Approximate values from a learned model

Within ML-r2SCAN+rVV10, P-4m2 HgCdTe2(100) [zincblende (110)] covered by Fm-3m lanthanum nitride (100) (remark: this method failed a lab check) is found to have a work of separation of 0.62 J m-2.
germanium-arsenic-tellurium glass (9 at.% Ge, 31 at.% As and 60 at.% Te) was studied in ML-r2SCAN+D3 (remark: a learned potential made the glass), where its estimated bandgap energy with band tails omitted equals 1.01 eV.